## Sr2Ta6O15(TeO3)2 (C2/m, monoclinic), strontium diffusing interstitially, ion charge: 2, path: the easiest
ML-r2SCAN on a learned potential's paths results
migration barrier: 4.09 eV

## W3Ge (Pm-3n, cubic), migration of the tungsten vacancy, path: the easiest
ML-r2SCAN on a learned potential's paths results
migration barrier: 2.29 eV

## Sr5SbN5 (Pbcm), Sr migration by the interstitial mechanism, charge: 2, path: the easiest
ML-HSE06 on a learned potential's paths results
migration barrier: 0.57 eV

## NpZn3As3 (R-3, rhombohedral), migration of the neptunium vacancy, ion charge: 2, path: the easiest
ML-r2SCAN on a learned potential's paths results
migration barrier: 2.09 eV

## Ra2SrCu2Ru2O12 (Fm-3m, cubic), migration of the oxygen vacancy, path: the easiest
ML-r2SCAN on a learned potential's paths results
migration barrier: 0.85 eV

## CaTi2SO8 (P2/c, monoclinic), calcium diffusing interstitially, ion charge: 2, path: the easiest
ML-r2SCAN on a learned potential's paths results
migration barrier: 0.98 eV

## FeCu7 (Fm-3m, cubic), migration of the copper vacancy, path: the easiest
ML-r2SCAN on a learned potential's paths results
migration barrier: 0.71 eV

## ZrTi2Ge4 (Cmcm, orthorhombic), germanium diffusing interstitially, path: the easiest
ML-r2SCAN on a learned potential's paths results
migration barrier: 0.36 eV